Estimates for ideal, clean interfaces

compound	method	remark	ideal work of separation (W_sep) [J/m^2]
palmierite-type Ba₃P₂O₈(0001)/tetragonal MnF₂(101) stack	estimated r²SCAN+rVV10	-	0.43
tetragonal KN₃(001)/sulvanite-type Cu₃TaTe₄(100) stack	estimated r²SCAN+rVV10	-	0.41
orthorhombic YGe(111)/orthorhombic Ca₃AsN(100) stack	estimated r²SCAN+rVV10	this method failed a lab check: work of separation	1
I4/m Nb5Te4(110) on Cmcm LaRh(001)	estimated r²SCAN+rVV10	-	1.33